Provenance: each value below was estimated by a machine-learned model emulating the named method, and none was calculated or measured. Some random noise has been added.

In this work, the interface segregation energy for Te on a host lattice site at the plane of contact between Pt and Ge(111) (remark: an idealized interface) at the surrogate r2SCAN level is -1.9 eV.
The solute segregation energy (energy with the dopant at its preferred interface site less that with it in the semiconductor) for the As-on-Ge substitution located at the Ge(001)/Ru boundary (remark: an idealized interface), according to surrogate r2SCAN, is -1.3 eV.
Evaluating the segregation energy (negative when the best interface site is more stable than a site inside the semiconductor) for one O atom in an interstitial position sitting between the amorphous Ga2O3 film and the Si3Ge(001) surface (remark: an idealized interface; a learned potential made the glass) with surrogate r2SCAN gives -0.33 eV.
System: the Ag interstitial at the Sc3Si5/SiGe(110) interface (remark: an idealized interface); functional: surrogate r2SCAN; bulk-to-interface transfer energy (dopant energy at the best interface site minus that in the semiconductor): about -2.5 eV.
At the surrogate r2SCAN level, the best-site segregation energy for an extra N atom between lattice sites at the Ge(111) face beneath a layer of PtGe2 (remark: an idealized interface) is about -2.1 eV.
Estimated segregation energy per atom (most stable interface position minus a position inside the semiconductor) for one Al atom in an interstitial position at the boundary between Si(111) and a film of NbGe2 (remark: an idealized interface) (surrogate r2SCAN): about -2.8 eV.
With exchange and correlation described by surrogate r2SCAN, the best-site segregation energy for the TaB/SiGe(110) interface with the B_i defect (remark: an idealized interface) is -3.4 eV.
